Machine-learning estimates (not calculations)

Task: estimate the ML-r2SCAN+rVV10 result for amorphous SiAsTeSe (atomic ratio Si:As:Te:Se = 9:23:47:21) (remark: a learned potential made the glass).
Answer: gravimetric density 4.86 g cm⁻³

Task: estimate the ML-r2SCAN result for a-SiO2 covered by Ni3Ga (remark: a learned potential made the glass; this method failed a lab check).
Answer: effective metal work function 4.34 eV

Q: What does ML-r2SCAN give for Ba2RhIr (space group #160)?
A: The resistivity ρ at 300 K is 40.8 μΩ cm.

Task: estimate the ML model of the study of adsorption in HSE06 (starting from r2SCAN's structures) result for a Chevrel-phase Mo3S4(10-11) slab.
Answer: HSE06 adsorption energy of OH 0.03 eV

Task: estimate the ML-r2SCAN+U and HSE06 result for Li2ZrO3 (space group #70).
Answer: high-frequency dielectric constant 3.61

Q: What does ML-r2SCAN+rVV10 give for amorphous Se29Te71 (remark: a learned potential made the glass)?
A: The Young's modulus E is 17.8 GPa.

Task: estimate the ML-r2SCAN result for HfIrCu4 (space group #216).
Answer: Drude plasma frequency 3.83 eV

Task: estimate the ML-r2SCAN result for a neutral Ba vacancy (VBa) in BaRhGe (space group #54) (in the barium-rich limit).
Answer: E_form 2.50 eV

Task: estimate the ML-r2SCAN+rVV10 result for α-In2Se3 monolayer (tetrahedral In down) contacted by Pd(110).
Answer: work of adhesion W_adh for rigid separation 1.66 J/m²

Q: What does ML-r2SCAN give for Al5SnIrO11 (space group #15)?
A: The formation enthalpy is -2.65 eV/atom.

Q: What does ML-r2SCAN give for a SbPO2Cl6(100) slab (space group #14)?
A: The ionisation energy is 8.05 eV.

Q: What does ML-r2SCAN give for Ac2Sc4Fe2Ge7P6 (space group #189)?
A: The bulk modulus K is 90 GPa.

Q: What does ML-r2SCAN give for SnGeF8 (space group #216)?
A: The electronic dielectric permittivity ε_el (r2SCAN meta-GGA) is 2.00.

Q: What does ML-HSE06 give for Cs2MoBrCl5 (space group #107)?
A: The predicted band gap is 1.46 eV.

Q: What does ML-r2SCAN give for Ag3Cu3O (space group #227)?
A: The shear modulus G is 31.0 GPa.

Q: What does ML-r2SCAN give for the (01-12) surface of RbCaAt3 (space group R-3)?
A: The ionisation energy is 5.78 eV.